Surrogate-model predictions

compound, theory, remark, work of separation [J/m²]
cubic Pt(111) on cubic Au(100), ML-predicted r2SCAN+rVV10, -, 3.16
tetragonal Ir3Si(001) on tetragonal PrOCl(001), ML-predicted r2SCAN+rVV10, this method failed a lab check: work of separation, 0.73